| Formula | Symmetry | Case | Functional | Remark | Formation energy (charge +2, Fermi level at VBM) [eV] |
|---|---|---|---|---|---|
| C$_{4}$H$_{14}$Br$_{4}$N$_{2}$Sn | P2$_{1}$/c, no. 14 | hydrogen interstitial (H$_\text{i}$), at the chemical potential limit most favorable to the defect | ML-r2SCAN with HSE06 band edges | further charges may be stable | -1.13 |